Learned estimates of DFT results for known or invented materials (not calculations):

When a (11-23) slab of Li6Ga5N7 (space group R3m) is calculated with ML-r2SCAN, the IP is 3.66 eV. When a (102) slab of ZnGa2SnN4 (space group I-42m) is calculated with ML-r2SCAN, the IP is 5.49 eV. When a (10-1) slab of NaNbSeBr4 (space group C2) is calculated with ML-r2SCAN, the IP is 6.97 eV. When a (010) slab of HgZn2Se3 (space group Cc) is calculated with ML-r²SCAN+rVV10, the IP is 5.85 eV.